Properties predicted by machine learning for real and hypothetical materials.

Calculations on rhombohedral Na2Ni(CO3)2 [R-3] with ML-r²SCAN+U shifted to the HSE06 gap yield a refractive index for 589 nm light polarised normal to the c axis of 1.73.
With ML-r²SCAN+rVV10 shifted to the HSE06 gap, we obtain for RbGaTe2 [I4/mcm] a refractive index for 589 nm light polarised normal to the c axis of 2.80.
Calculations on trigonal Cs2K3LuP2O10 [P-3] with ML-r²SCAN shifted to the HSE06 gap yield a refractive index for 589 nm light polarised normal to the c axis of 1.63.
With ML-r²SCAN+U shifted to the HSE06 gap, we obtain for tetragonal CaZn14NiO16 [P4/mmm] a refractive index for 589 nm light polarised normal to the c axis of 2.10.
With ML-r²SCAN shifted to the HSE06 gap, we obtain for trigonal CsInCuO6 [P312] a refractive index for 589 nm light polarised normal to the c axis of 2.60.
Calculations on tetragonal Na3MgBr5 [I4/mcm] with ML-r²SCAN+rVV10 shifted to the HSE06 gap yield a refractive index for 589 nm light polarised normal to the c axis of 1.74.
Calculations on hexagonal CsBa3LaF10 [P-6] with ML-r²SCAN shifted to the HSE06 gap yield a refractive index for 589 nm light polarised normal to the c axis of 1.54.
With ML-r²SCAN shifted to the HSE06 gap, we obtain for tetragonal BaGd2CdO5 [I4/mcm] a refractive index for 589 nm light polarised normal to the c axis of 2.10.